Crystal; Space group; Case; Method; Ionization potential (IP) [eV]
(0 1 0)-oriented gallium(III) fluoride surface; Cmcm; from the bulk band edges; ML-HSE; 12.06
(1 1 0)-oriented CaAuGaO4 surface; P212121; from the bulk band edges; ML-HSE; 6.94
(10-16)-oriented Al4InCo3Ag2H6O16 surface; P-3m1; from the bulk band edges; ML-HSE; 6.32
MgSeO4; P2/c; (010) surface, from the bulk band edges; ML-HSE; 8.88
CoGaF5; C2/c; (11-2) surface, from the bulk band edges; ML-r2SCAN+U; 7.79
(01-13)-oriented La13Gd3O23 surface; P3m1; from the bulk band edges; ML-r²SCAN; 2.58
(1 0 0)-oriented Ca2La2O5 surface; C2/m; from the bulk band edges; ML-r2SCAN+U; 4.30
(0 1 3)-oriented TaNb7O20 surface; Immm; from the bulk band edges; ML-r²SCAN; 7.23